Machine-learning estimates, not calculations

Formula  Space group  Case  Method  Remark  Result
α-quartz SiO2  P3221  Ge on Si's site next to P on O's site  estimated HSE  shallow levels aren't counted  donor ionization energy (0/+) 4.88 eV
c-In2O3  -  Al_In-Fe_In complex  ML-predicted HSE  shallow levels aren't counted  donor ionization energy (0/+) 1.96 eV
ZnO (zinc oxide)  -  Ta_Zn-Cu_i complex  ML-predicted HSE  shallow levels aren't counted  E_CBM - E(+/2+) 0.15 eV
sapphire (Al2O3)  -  Re_Al-Mn_i complex  estimated HSE  shallow levels aren't counted  E_CBM - E(6+/7+) 7.96 eV
rhombohedral LaAlO3  R-3c  Ge on La's site next to N on O's site  estimated HSE  shallow levels aren't counted  E_CBM - E(4+/5+) 5.09 eV
m-HfO2  -  Mo_Hf-Si_Hf complex  ML-estimated HSE  shallow levels aren't counted  donor ionization energy (0/+) 2.2 eV
GaN (gallium nitride)  -  Cl_i-H_i complex  ML-predicted HSE  shallow levels aren't counted  E_CBM - E(+/2+) 1.45 eV
4H-SiC  P63mc, No. 186  Cl_C-Sb_C complex  ML-estimated HSE  shallow levels aren't counted  E_CBM - E(+/2+) 0.88 eV
β-Ga2O3  C2/m  interstitial Be next to interstitial H  estimated HSE  shallow levels aren't counted  E_CBM - E(+/3+) 0.62 eV
quartz-type GeO2  -  C_O-Mn_Ge complex  ML-predicted HSE  shallow levels aren't counted  E_CBM - E(3+/4+) 5.14 eV
cubic Y2O3  Ia-3, No. 206  B_Y-Mn_i complex  estimated HSE  shallow levels aren't counted  E_CBM - E(+/2+) 3.03 eV
anatase (TiO2)  -  Nb_Ti-W_Ti complex  estimated HSE  shallow levels aren't counted  E_CBM - E(2+/3+) 0.52 eV
CuAu-I ordered InGaAs2  -  Al_In-V_In complex, an ordered alloy  ML-estimated HSE  shallow levels aren't counted  E_CBM - E(2-/-) 0.19 eV
GaAs (gallium arsenide)  -  Zr at the Ga position paired with interstitial vanadium  estimated HSE  shallow levels aren't counted  E_CBM - E(2+/3+) 1.27 eV